ZrVO4 (P2/c, #13)
functional: ML-DFT (r2SCAN)
CBM effective mass: 3 mₑ

C11H11NO4Se (P-1, #2)
functional: ML-r2SCAN+rVV10
CBM effective mass: 5 mₑ

Cs6HBr5 (C2/m)
functional: ML-r2SCAN+rVV10
CBM effective mass: 0.8 mₑ

HgCd4S5 (I-4, #82)
functional: ML-DFT (r2SCAN)
CBM effective mass: 0.14 mₑ

NaTlBr4 (Fdd2, #43)
functional: ML-DFT (r2SCAN)
CBM effective mass: 0.7 mₑ

magnesium titanate (MgTiO3) (C2/c, #15)
functional: ML-DFT (r2SCAN)
CBM effective mass: 5 mₑ

Ca2Si6Ni3PbO18 (P2_1, #4)
functional: ML-r2SCAN+U
CBM effective mass: 22 mₑ

Ca6Cd3PbF20 (C2/m, #12)
functional: ML-DFT (r2SCAN)
CBM effective mass: 0.9 mₑ

barium yttrium tantalate (Ba2YTaO6) (C2/m, #12)
functional: ML-DFT (r2SCAN)
CBM effective mass: 0.7 mₑ

MgMnIr4S8 (P-3m1, #164)
functional: ML-DFT (r2SCAN)
CBM effective mass: 1.1 mₑ

LaUO2I2 (P4mm, #99)
functional: ML-r2SCAN+rVV10
CBM effective mass: 1.3 mₑ

Na2Li3In5F20 (P2_1, #4)
functional: ML-DFT (r2SCAN)
CBM effective mass: 0.7 mₑ